Q: What does ML-r2SCAN+rVV10 give for monoclinic Bi$_{2}$NbNdO$_{9}$Ti (space group P2$_{1}$, monoclinic) (calculated at 300 K)?
A: The κ-weighted median phonon speed is 2.05 km/s.

Q: What does ML-r2SCAN give for trigonal Ba$_{3}$Ge$_{6}$N$_{4}$O$_{9}$ (space group P3, trigonal) (calculated at 300 K)?
A: The κ-weighted median phonon speed is 2.36 km/s.